| crystal | functional | remark | electron barrier from the first layer into the second [eV] |
|---|---|---|---|
| SrZrxHf1−xO3 (x = 0.5)–PbHfO3 heterointerface on a (001) NaNbO3 substrate | an ML model of a dielectric-dependent hybrid + spin-orbit coupling | this method failed a lab check | -1.77 |